Machine-learning estimates, not calculations

## Co(10-10) [P6_3/mmc]/YTaO4(010) [P2/c]
ML-predicted r²SCAN+rVV10 results
remark: this method failed a lab check: work of separation
work of separation: 0.89 J/m²